Estimated by a model fitted to DFT

crystal & case & method & remark & result \\
\hline
monoclinic ZrO2 & La_Zr-N_i complex & ML-predicted HSE06 & - & binding energy associated with La_Zr(-1) + N_i(-1) → La_Zr–N_i(-2) 0.2 eV \\
polar orthorhombic HfO2 & C on O's site next to Sn on Hf's site & ML-estimated HSE06 & shallow levels aren't counted & ε(-2/-4) − E_V 5.3 eV \\
zinc oxide & complex of a F substitutional on O and vanadium in an interstitial position & ML-estimated hybrid DFT (HSE06) & shallow levels aren't counted & transition level above valence band (+2/0) 2.43 eV \\
zircon, ZrSiO4 & substitutional Re on the Zr site paired with a single La atom replacing Zr at nearest-neighbour distance & estimated HSE06 & - & pair binding energy for a Fermi level at mid-gap 0.4 eV \\